Sc(BH4)3 (space group Fm-3c), H vacancy by ML-r²SCAN with HSE06 band edges (remark: further charges may be stable) -> (1−/0) acceptor level above the valence band 4.66 eV
tetragonal Nb$_{4}$Ni$_{5}$Sn$_{5}$ intermetallic (space group I$\bar{4}$, no. 82) by ML-r2SCAN meta-GGA -> bulk modulus 140 GPa
orthorhombic barium calcium mercury sulfide (BaCaHgS$_{3}$) (space group Cmcm, no. 63) by ML-r2SCAN meta-GGA -> electron effective mass 0.34 m0
NaYP2S6 (space group P-1), Na on P's site, in the growth that favours it most by ML-r²SCAN with HSE06 band edges (remark: further charges may be stable) -> formation energy with the Fermi level at midgap 1.98 eV
orthorhombic copper titanium molybdenum sulfide (CuTiMoS$_{4}$) (space group Imma, no. 74), (001)-oriented surface by ML-r2SCAN meta-GGA -> E$_{ads}$ of OOH (r2SCAN) 3.46 eV
monoclinic tantalum oxide (Ta$_{2}$O$_{5}$) (space group C2, no. 5) by ML-r2SCAN meta-GGA -> hole mass 2.34 m0
Ge (110) contacted by Yb by ML-r2SCAN meta-GGA -> interface energy -1.87 J m⁻²
monoclinic rubidium lanthanum zirconium sulfide (Rb$_{2}$La$_{2}$ZrS$_{6}$) (space group C2/m, no. 12) by ML-r²SCAN+rVV10 -> ΔE$_{f}$ -2.09 eV/atom